Machine-learning estimates, not calculations

NiB (110) (Cmcm)/YPt₃ (110) (Pm-3m) junction | estimated r2SCAN+rVV10 | work of interfacial separation 4.72 J m-2